Rough figures, taken from calculations and perturbed at random

crystal & space group & case & theory & remark & result \\
\hline
monoclinic zirconium dioxide & - & C–Ti complex (CO–TiZr) & approximate HSE06 hybrid DFT & - & (+4/+2) charge transition level above the VBM 2.42 eV \\
monoclinic HfO2 & P21/c & F on O's site next to a vacancy of Hf & approximate HSE06 hybrid DFT & the host may rearrange around F_O–v_Hf(-1) & (−1/−3) charge transition level above the VBM 1.95 eV \\
4H-SiC & P63mc & As on Si's site next to N on C's site & approximate HSE06 hybrid DFT & - & (+2/+1) charge transition level above the VBM 2.36 eV \\